Estimates for ideal, clean interfaces

crystal, theory, remark, W_sep [J/m^2]
P63mc zinc oxide (0001)B/Fm-3m hafnium oxide (111), ML-estimated r2SCAN+rVV10, -, 1.95
Pm-3m BaNbO3(100)/Fm-3m yttrium phosphide (100), ML-estimated r2SCAN+rVV10, -, 1.85
P63/mmc magnesium(0001)/Fm-3m sodium bromide (110), ML-estimated r2SCAN+rVV10, this method failed a lab check: work of separation, 0.22
Im-3m cesium(110)/Fd-3m silicon(110), ML-estimated r2SCAN+rVV10, this method failed a lab check: work of separation, 1.04
Pm-3m TmMg(100)/Pm-3m MgPd(100), ML-estimated r2SCAN+rVV10, -, 3.29
Fm-3m TaC(100) on P63/mmc Hf(10-11), ML-estimated r2SCAN+rVV10, -, 3.69
Fm-3m diiridium phosphide (110)/R-3m diyttrium carbide (0001), ML-estimated r2SCAN+rVV10, -, 3.68
Cmcm scandium monosilicide (001)/Pbcm CaNb2O4(010), ML-estimated r2SCAN+rVV10, this method failed a lab check: work of separation, 0.97
R-3m antimony(0001)/P21/c bismuth oxide (010), ML-estimated r2SCAN+rVV10, this method failed a lab check: work of separation, 0.27
Cmc21 Cs2Se3(110)/P-3m1 neodymium oxyselenide (0001), ML-estimated r2SCAN+rVV10, -, 0.49
Pnma titanium monosilicide (110)/Pm-3m cesium auride (110), ML-estimated r2SCAN+rVV10, this method failed a lab check: work of separation, 1.06
P63/mmc PtSn(10-10)/I-42d silver aluminum selenide (110), ML-estimated r2SCAN+rVV10, this method failed a lab check: work of separation, 1.18
P21/m PbTi3O7(001)/Fm-3m silver chloride (100), ML-estimated r2SCAN+rVV10, -, 0.6
Sc-terminated scandium diboride (0001)–titanium(0001) interface, ML-estimated r2SCAN+rVV10, "this method has passed no lab check, and failed one on pairs that react", 3.37
Fm-3m yttrium dodecaboride (111)/Cmcm BaPd(010), ML-estimated r2SCAN+rVV10, -, 1.9
Fm-3m strontium fluoride (110)/Pbca palladium diselenide (001), ML-estimated r2SCAN+rVV10, -, 0.34